Crystal  Symmetry  Method  Compression modulus [GPa]
NbPd₄Au₃  I4/mmm, #139  ML-r²SCAN  182